Estimated by a model fitted to DFT

- ZnS (F-43m), +1 state of Br on interstitial sites, zinc-blende: ML-r2SCAN migration barrier 0.63 eV
- LaAlO3, interstitial H, q = -1, rhombohedral: surrogate HSE06 kinetic barrier to long-range diffusion 0.93 eV
- YF3 (Pnma), Hf migration by the interstitial mechanism, orthorhombic, charge +4: ML-predicted HSE06 migration energy 2.27 eV
- wurtzite BeO, +2 state of C in interstitial configuration: ML-estimated HSE06 diffusion barrier 1.88 eV
- 4H-SiC, +1 state of the S interstitial: surrogate r2SCAN migration barrier 1.92 eV
- Si2N2O (Cmc21), B migration by the interstitial mechanism, orthorhombic, charge +1: ML-HSE06 hopping barrier for long-range diffusion 1.55 eV
- ZnO (P63mc), +5 state of As_int, wurtzite: surrogate HSE06 activation energy for migration 2.04 eV
- ZrO2, Zn(i) with charge +2, monoclinic: surrogate r2SCAN migration energy 2.15 eV
- HfO2 (P21/c), Te_i, q = +4, monoclinic: ML-estimated r2SCAN energy barrier for diffusion (excluding formation) 2.69 eV
- TiO2, F_i, q = -1, anatase: ML-estimated r2SCAN hopping barrier for long-range diffusion 0.55 eV
- GaN (P63mc), Re interstitial in the +3 charge state, wurtzite: ML-estimated r2SCAN migration energy 1.62 eV
- InP, interstitial Ti atoms, q = +1, zinc-blende: ML-estimated r2SCAN migration barrier 1.34 eV
- rutile GeO2, diffusing Pt interstitials carrying total charge 0: ML-predicted r2SCAN migration barrier 0.82 eV
- bixbyite Sc2O3, Lu atom at an interstitial site carrying total charge +3: ML-estimated HSE06 hopping barrier for long-range diffusion 2.11 eV
- La2O3, substitutional Re on the La sublattice diffusing with a La vacancy, q = -1, hexagonal: ML-estimated r2SCAN kinetic barrier to long-range diffusion 2.35 eV
- germanium, mobile interstitial P [-1]: ML-r2SCAN migration barrier 0.66 eV